These calculated values have been blurred a little, so none is exact.

For reference, the approximate hybrid DFT (HSE06) ε(3+/0) − Ev for a nitrogen dopant on an oxygen site (N_O) in wurtzite zinc monoxide (remark: the host may rearrange around N_O(+3)) is 0.61 eV.
If approximate PBE0 is used for a complex of a gallium dopant on an aluminum site and a carbon dopant on an oxygen site (Ga_Al–C_O) in alpha-aluminium oxide (remark: C_O–Ga_Al(+4) may not be converged), the resulting ε(4+/3+) − Ev is 1.31 eV.
For reference, the approximate DFT (r2SCAN) acceptor ionization energy (0/−) for a lithium dopant on a gallium site (Li_Ga) in wurtzite gallium mononitride (P63mc) is about 0.09 eV.
Approximate PBE0 | a complex of an yttrium dopant on an aluminum site and a lanthanum dopant on an aluminum site (Y_Al–La_Al) in alpha-aluminium oxide (R-3c) | acceptor ionization energy (0/−) | 8.44 eV
For La on Hf's site next to N on O's site in HfSiO4 (I41/amd), the ε(−/2−) − Ev at the approximate PBE0 level of theory is 3.44 eV.
The ε(0/2−) − Ev for a complex of a native oxygen interstitial and a titanium dopant on a hafnium site (O_i–Ti_Hf) in monoclinic hafnium dioxide, according to approximate hybrid DFT (HSE06), is about 2.4 eV.
For a complex of the hydrogen interstitial and a silicon monovacancy (H_i–V_Si) in alpha-quartz silicon(IV) oxide (remark: v_Si–H_i(-1) may not be converged), the approximate PBE0 ε(−/2−) − Ev is about 4.66 eV.
Going by approximate DFT (r2SCAN), the ε(0/2−) − Ev for a complex of a zirconium monovacancy and an oxygen monovacancy (V_Zr–V_O) in zircon (ZrSiO4) should be 0.61 eV.
For a system consisting of N on O's site next to Ta on Hf's site in monoclinic HfO2 (P21/c) (remark: the host may rearrange around N_O–Ta_Hf(+5)), the approximate DFT (r2SCAN) ε(5+/3+) − Ev is 0.3 eV.
Turning to a complex of an indium monovacancy and a magnesium dopant on an indium site (V_In–Mg_In) in cubic indium sesquioxide (remark: the host may rearrange around Mg_In–v_In(+1)), the approximate DFT (r2SCAN) ε(+/0) − Ev amounts to -0.4 eV.
In the case of a complex of a substitutional sulfur atom and a substitutional germanium atom (S_Si–Ge_Si) in diamond cubic elemental silicon (Fd-3m), the ε(2+/+) − Ev from approximate hybrid DFT (HSE06) is about 0.39 eV.
Note on a complex of a zinc dopant on an aluminum site and a carbon dopant on an oxygen site (Zn_Al–C_O) in corundum (aluminium oxide) (remark: C_O–Zn_Al(+5) may not be converged; C_O–Zn_Al(+3) has rearranged away from the named sites; the host may rearrange around C_O–Zn_Al(+5)): ε(5+/3+) − Ev with approximate hybrid DFT (HSE06) is about 0.74 eV.
